Machine-learning estimates for real and hypothetical materials (not first-principles results):

When KTlB2Br8 [P21/m] is calculated with ML-r2SCAN+rVV10, the valence-band separation Ev1 − Ev2 is 0.001 eV.

When orthorhombic O₆Pd₂Si [Pnnm, orthorhombic] is calculated with ML-DFT (r2SCAN), the valence-band separation Ev1 − Ev2 is 0.013 eV.

We ran ML-DFT (r2SCAN) on trigonal C₂MgO₆Sr [P321, trigonal] and found that its valence-band separation Ev1 − Ev2 is 0.034 eV.

We ran ML-DFT (r2SCAN) on SrH6F8 [P-62c] and found that its valence-band separation Ev1 − Ev2 is 0.000 eV.

We ran ML-r2SCAN+rVV10 on tetragonal BaBr₄H₄SrZn₂ [I4₁/a, tetragonal] and found that its valence-band separation Ev1 − Ev2 is 0.028 eV.

When Cs3BaGa3As3H5 [P-1] is calculated with ML-DFT (r2SCAN), the valence-band separation Ev1 − Ev2 is 0.034 eV.

We ran ML-DFT (r2SCAN) on monoclinic As₂InO₇Tl [P2₁, monoclinic] and found that its valence-band separation Ev1 − Ev2 is 0.005 eV.

We ran ML-r2SCAN+rVV10 on tetragonal Ba₅OP₂S [P4/mmm, tetragonal] and found that its valence-band separation Ev1 − Ev2 is 0.003 eV.